Estimated by a model fitted to DFT

ML-r2SCAN+rVV10 gives cubic cesium hexachloroplatinate (100)/β-TeO₃(01-12) a separation work of 0.39 J/m2.
ML-r2SCAN+rVV10 gives C2/m Sr2Ru3O10(10-1) on Fm-3m AgCl(100) (remark: this method failed a lab check: work of separation) a separation work of 0.72 J/m2.
ML-r2SCAN+rVV10 predicts that a tetragonal TiAl<sub>3</sub> (101)/hexagonal Pm (0001) stack has a separation work of 2.69 J/m2.
ML-r2SCAN+rVV10 gives a hexagonal C (0001)/cubic ScAl<sub>3</sub> (110) stack a separation work of 0.45 J/m2.
ML-r2SCAN+rVV10 gives a hexagonal Pt<sub>2</sub>B (0001)/orthorhombic ZrSi (001) stack a separation work of 3.71 J/m2.
ML-r2SCAN+rVV10 gives Pt(001) on TaSi2(11−21) (C40 structure) (remark: this method has passed no lab check, and failed one on pairs that react) an ideal work of separation (W<sub>sep</sub>) of 4.85 J/m2.
ML-r2SCAN+rVV10 predicts that a rhombohedral NaInSe<sub>2</sub> (10-14)/orthorhombic Ag<sub>5</sub>SbS<sub>4</sub> (010) stack has a separation work of 0.49 J/m2.
ML-r2SCAN+rVV10 predicts that an α-Ga (111)/cubic RbI (110) stack (remark: this method failed a lab check: work of separation) has a separation work of 0.37 J/m2.
ML-r2SCAN+rVV10 gives the AgMg (110)/thortveitite-structured Y<sub>2</sub>Si<sub>2</sub>O<sub>7</sub> (111) interface (remark: this method failed a lab check: a work of adhesion's change between two substrates) an ideal work of separation (W<sub>sep</sub>) of 1.02 J/m2.
ML-r2SCAN+rVV10 gives a hexagonal LaZn<sub>5</sub> (0001)/tetragonal TiSb<sub>2</sub> (112) stack a separation work of 2.07 J/m2.
ML-r2SCAN+rVV10 gives Pnma Pd3B(001) on F-43m GaP(100) (remark: this method failed a lab check: work of separation) a separation work of 2.19 J/m2.
ML-r2SCAN+rVV10 predicts that C2/m NbSb2(20-1) on Pna21 ZnSiN2(010) (remark: this method failed a lab check: work of separation) has a separation work of 0.97 J/m2.
ML-r2SCAN+rVV10 predicts that the RuAl (110)/rutile-structured RuO<sub>2</sub> (100) interface (remark: this method has passed no lab check, and failed one on pairs that react) has an ideal work of separation (W<sub>sep</sub>) of 3.07 J/m2.
ML-r2SCAN+rVV10 predicts that a tetragonal NbP (001)/MAX-phase Zr<sub>2</sub>InN (0001) stack has a separation work of 4.1 J/m2.
ML-r2SCAN+rVV10 gives a hexagonal Pd<sub>2</sub>Si (0001)/rhombohedral CdCl<sub>2</sub> (0001) stack (remark: this method failed a lab check: work of separation) a separation work of 0.46 J/m2.
ML-r2SCAN+rVV10 predicts that P63/m Nb3Se4(10-10) on I4/mcm Nb5Si3(110) has a separation work of 1.9 J/m2.